# Output of a DFT surrogate for known or invented materials (not simulated directly)

Formula & Theory & Remark & Electron barrier from the first layer into the second layer [eV] \\
\hline
In$_{0.5}$Al$_{0.5}$As–Zn$_{0.0625}$Cd$_{0.9375}$Se heterointerface, strained to GaSb (001) & ML-HSE06+SOC & this method failed a lab check & -0.36 \\
GaAs–In$_{0.1875}$Al$_{0.5625}$Ga$_{0.25}$As heterointerface, strained to GaAs (001) & ML-HSE06+SOC & this method failed a lab check & 0.28 \\